Q: What does ML-r2SCAN+rVV10 shifted to the HSE06 gap give for orthorhombic Cs2GeSb2 (Pnma)?
A: The birefringence in the long-wavelength limit is 0.52.

Task: estimate the ML-r2SCAN+rVV10 shifted to the HSE06 gap result for KTlCdCl3 (Cmcm).
Answer: birefringence in the long-wavelength limit 0.065

Task: estimate the ML-r2SCAN shifted to the HSE06 gap result for monoclinic K2Sr2OsO6 (C2/m).
Answer: birefringence in the long-wavelength limit 0.46

Q: What does ML-r2SCAN+rVV10 shifted to the HSE06 gap give for Ca4OCl6 (P63mc)?
A: The birefringence in the long-wavelength limit is 0.0077.

Q: What does ML-r2SCAN shifted to the HSE06 gap give for tetragonal CaSr2N2 (I4/mmm)?
A: The birefringence in the long-wavelength limit is 0.216.

Q: What does ML-r2SCAN shifted to the HSE06 gap give for triclinic barium calcium fluoroborate (BaCa(BO3)F) (P-1)?
A: The birefringence in the long-wavelength limit is 0.048.

Q: What does ML-r2SCAN+rVV10 shifted to the HSE06 gap give for rhombohedral RbLi2InCl6 (R-3)?
A: The birefringence in the long-wavelength limit is 0.0109.

Task: estimate the ML-r2SCAN+rVV10 shifted to the HSE06 gap result for orthorhombic K2NaLiTe2 (Ibam).
Answer: birefringence in the long-wavelength limit 0.0171

Task: estimate the ML-r2SCAN shifted to the HSE06 gap result for orthorhombic BaAg4Se3 (Cmcm).
Answer: birefringence in the long-wavelength limit 0.159

Task: estimate the ML-r2SCAN shifted to the HSE06 gap result for monoclinic RbGa2P5O16 (Pc).
Answer: birefringence in the long-wavelength limit 0.0092

Task: estimate the ML-r2SCAN+rVV10 shifted to the HSE06 gap result for tetragonal K2CdSnS4 (I-42m).
Answer: birefringence in the long-wavelength limit 0.177

Task: estimate the ML-r2SCAN shifted to the HSE06 gap with spin–orbit coupling result for K3Mg2PaTe6 (C2/m).
Answer: birefringence in the long-wavelength limit 0.159

Task: estimate the ML-r2SCAN shifted to the HSE06 gap result for monoclinic AgCuS4 (P2/c).
Answer: birefringence in the long-wavelength limit 0.80

Q: What does ML-r2SCAN shifted to the HSE06 gap give for orthorhombic Ba2NbVO6 (Cmc21)?
A: The birefringence in the long-wavelength limit is 0.073.

Q: What does ML-r2SCAN+rVV10 shifted to the HSE06 gap give for Ba3Sr3CaMgAs6 (P-1)?
A: The birefringence in the long-wavelength limit is 0.150.

Q: What does ML-r2SCAN shifted to the HSE06 gap give for Na3GdGe3O8(OH)2 (Pnma)?
A: The birefringence in the long-wavelength limit is 0.0171.

Task: estimate the ML-r2SCAN+rVV10 shifted to the HSE06 gap result for O16H14IN5 (P21).
Answer: birefringence in the long-wavelength limit 0.078

Task: estimate the ML-r2SCAN shifted to the HSE06 gap result for β-beryllium dihydroxide.
Answer: birefringence in the long-wavelength limit 0.0146

Task: estimate the ML-r2SCAN shifted to the HSE06 gap result for orthorhombic indium(III) arsenate (InAsO4) (Ima2).
Answer: birefringence in the long-wavelength limit 0.041

Q: What does ML-r2SCAN shifted to the HSE06 gap give for ZnAlInS4 (I-4)?
A: The birefringence in the long-wavelength limit is 0.0131.

Task: estimate the ML-r2SCAN shifted to the HSE06 gap result for triclinic Ca2AgZrO6 (P1).
Answer: birefringence in the long-wavelength limit 0.41

Q: What does ML-r2SCAN shifted to the HSE06 gap give for monoclinic K2RbLaF6 (P21/c)?
A: The birefringence in the long-wavelength limit is 0.0045.

Task: estimate the ML-r2SCAN+rVV10 shifted to the HSE06 gap result for monoclinic Te12B18BrNO3 (P21).
Answer: birefringence in the long-wavelength limit 0.32

Q: What does ML-r2SCAN shifted to the HSE06 gap give for monoclinic Zn4Ta2O9 (C2/c)?
A: The birefringence in the long-wavelength limit is 0.049.